Q: What does ML-DFT (r2SCAN) give for a neutral yttrium monovacancy in Y5Fe2Cu intermetallic [I4/mcm, #140] (Y-rich regime)?
A: The formation energy E_f is 1.6 eV.

Task: estimate the ML-r2SCAN+rVV10 result for ZnGa2O3Se [P1, #1] (remark: without LO-TO splitting).
Answer: highest phonon wavenumber at q = 0 (without LO–TO splitting) 660 1/cm

Task: estimate the ML-DFT (r2SCAN) result for the (010) surface of LiPt7N [Imm2].
Answer: work function φ 5.4 eV

Q: What does ML-r2SCAN+rVV10 give for an orthorhombic PrScO3(100)/orthorhombic LaGaO3(100) junction, lattice match 2 (remark: this method failed a lab check)?
A: The work of separation (WoS) is 3.1 J m⁻².

Task: estimate the ML-DFT (r2SCAN) result for the (011) surface plane of zirconium palladium nitride Zr6PdN [P-1, #2].
Answer: surface energy σ 1.8 J m⁻²

Task: estimate the ML-DFT (r2SCAN) result for Sr4InCu2PtAu2 [Cmmm, #65].
Answer: plasma energy 3.5 eV

Task: estimate the ML-r2SCAN+rVV10 with HSE06 band edges result for orthorhombic Bi2SiO5(110) on top of rhombohedral KLaTe2(11-20), lattice match 2.
Answer: VBO (Bi2SiO5 relative to KLaTe2) -2.2 eV

Task: estimate the ML-r2SCAN+rVV10 result for R-3 MgPdF6(01-12) on Pm-3m KTaO3(100) (remark: this method failed a lab check).
Answer: work of separation (WoS) 0.5 J m⁻²